Estimates, from a fitted model

Columns: ML-estimated Debye temperature [kelvins]; ML-estimated melting temperature [K]; ML-estimated bulk modulus K [GPa]; ML-estimated formation enthalpy [eV atom⁻¹]; ML-estimated highest phonon frequency [cm⁻¹]
SrSi2P2: 420, 1600, 67, -0.66, 500
Na₁.₇₄Al₀.₉₈Si₀.₂₆Ga₀.₀₁₄: 320, 770, 25, -0.07, 350
hexagonal RuRhSc (space group No. 189): 320, 1800, 190, -0.57, 280
Zr₆Ti₁₆Sc₇: 320, 1600, 80, -0.06, 250
Ta₀.₈₉Mo₀.₁₁: 270, 2900, 200, -0.05, 190
YB4Sn4: 390, 1300, 100, -0.21, 680
SrCu2SnSe4: 220, 1100, 43, -0.82, 250
Ni₃Ga₃Se₆S: 230, 1200, 51, -0.61, 370